# Output of a DFT surrogate

1L-GeS/Pb(100) by ML-r²SCAN+rVV10 -> unrelaxed interfacial cleavage energy 0.42 J/m2